Estimated by a model fitted to DFT

We ran ML-predicted r²SCAN+rVV10 on orthorhombic Ti2Se(100) on cubic TbN(100) (remark: this method failed a lab check: work of separation) and found that its work of separation is 2.43 J m⁻².
We ran ML-predicted r²SCAN+rVV10 on cubic YNi2(110) on tetragonal HfGeO4(001) (remark: this method failed a lab check: work of separation) and found that its work of separation is 2.59 J m⁻².
When orthorhombic TaNi3(001) on monoclinic Ni3Sn4(100) is calculated with ML-predicted r²SCAN+rVV10, the work of separation is 3.56 J m⁻².
We ran ML-predicted r²SCAN+rVV10 on Nb(110) on KMgF3(110) (cubic perovskite structure) (remark: this method failed a lab check: a work of adhesion's change between two substrates) and found that its work of separation is 0.74 J m⁻².